Surrogate-model predictions

compound	method	remark	result
P63/mmc Ti2GaN(10-10) on Pa-3 MgSe2(110)	ML-estimated r²SCAN+rVV10	this method failed a lab check: work of separation	interface separation energy 1.89 J/m2
Au(111)/V-ended V<sub>3</sub>Si(111) (A15 type)	ML-estimated r²SCAN+rVV10	this method has passed no lab check, and failed one on pairs that react	work of interfacial separation per unit area 3.42 J/m2
YB2 (10-11)/K2PtCl4 (001)	ML-estimated r²SCAN+rVV10	this method failed a lab check: work of separation	interface separation energy 2 J/m2
hexagonal Ti<sub>5</sub>Si<sub>3</sub>(10-10) on cubic Mo<sub>3</sub>Ge(100)	ML-estimated r²SCAN+rVV10	-	interface separation energy 4.39 J/m2
Pt<sub>3</sub>Sn(111)/ZnO(10−10) (wurtzite type)	ML-estimated r²SCAN+rVV10	this method failed a lab check: a work of adhesion's change between two substrates	work of interfacial separation per unit area 1.43 J/m2
hexagonal PtSb(10-10) on monoclinic BiO<sub>2</sub>(100)	ML-estimated r²SCAN+rVV10	this method failed a lab check: work of separation	interface separation energy 0.89 J/m2
R-3m Cs2O(0001) on P63/mmc MoS2(0001)	ML-estimated r²SCAN+rVV10	-	interface separation energy 0.42 J/m2
tetragonal Gd<sub>2</sub>BiO<sub>2</sub>(101) on rhombohedral KHoS<sub>2</sub>(0001)	ML-estimated r²SCAN+rVV10	this method failed a lab check: work of separation	interface separation energy 0.96 J/m2
P63/mmc Ti2InN(0001) on I4/mmm TiAl3(001)	ML-estimated r²SCAN+rVV10	-	interface separation energy 4.59 J/m2
cubic YAg(111) on cubic CoAl(110)	ML-estimated r²SCAN+rVV10	-	interface separation energy 2.69 J/m2
cubic YIr<sub>2</sub>(100) on tetragonal ZnGa<sub>2</sub>Se<sub>4</sub>(100)	ML-estimated r²SCAN+rVV10	this method failed a lab check: work of separation	interface separation energy 1.85 J/m2
monoclinic Ni<sub>3</sub>Sn<sub>4</sub>(100) on cubic NdSe(100)	ML-estimated r²SCAN+rVV10	-	interface separation energy 1.95 J/m2